Estimated by a model fitted to DFT

m-ZrO2, P atom occupying a Zr site beside a Ba atom occupying a Zr site by ML-estimated HSE06 (remark: shallow levels aren't counted) → transition level above valence band (-1/-3) 4.59 eV
α-quartz SiO2, Fe atom at an interstitial site, q = 0 by ML-predicted HSE06 → activation energy for migration 0.29 eV